Properties predicted by machine learning for real and hypothetical materials (not first-principles results):

ML-r²SCAN+rVV10 with HSE06 band edges run on I4/mmm Bi₂O₂Se(112)/R3̄m CaGa₂As₂(202̄5) finished: valence band offset E_v(Bi₂O₂Se) − E_v(CaGa₂As₂) = -2.22 eV
ML-r²SCAN+rVV10 with HSE06 band edges run on P6₃/mmc MoTe₂(0001)/Fm3̄m Na₂O(110) finished: valence band offset E_v(MoTe₂) − E_v(Na₂O) = 0.33 eV
ML-r²SCAN+rVV10 with HSE06 band edges run on Fm3̄m SrS(100)/P2₁/c Ca₃WO₆(001) finished: valence band offset E_v(SrS) − E_v(Ca₃WO₆) = 1.65 eV
ML-r²SCAN+rVV10 with HSE06 band edges run on Fm3̄m ZrO₂(110)/P2₁2₁2₁ Ag₂SiO₃(011) finished: valence band offset E_v(ZrO₂) − E_v(Ag₂SiO₃) = -0.61 eV
ML-r²SCAN+rVV10 with HSE06 band edges run on R-3c Ga2O3(01-12) on P42/nmc HgI2(001) finished: valence band offset E_v(Ga₂O₃) − E_v(HgI₂) = -1.36 eV
ML-r²SCAN+rVV10 with HSE06 band edges run on I4₁/amd HfSiO₄(101)/Ia3̄ Gd₂O₃(110) (remark: 4f levels left out) finished: valence band offset E_v(HfSiO₄) − E_v(Gd₂O₃) = -0.34 eV
ML-r²SCAN+rVV10 with HSE06 band edges run on P4/nmm SnO(001)/P4/nmm BaZrN₂(001) finished: valence band offset E_v(SnO) − E_v(BaZrN₂) = -0.08 eV
ML-r²SCAN+rVV10 with HSE06 band edges run on P4̄3n Ag₃PO₄(110)/P2/c InTaO₄(110) finished: valence band offset E_v(Ag₃PO₄) − E_v(InTaO₄) = 1.33 eV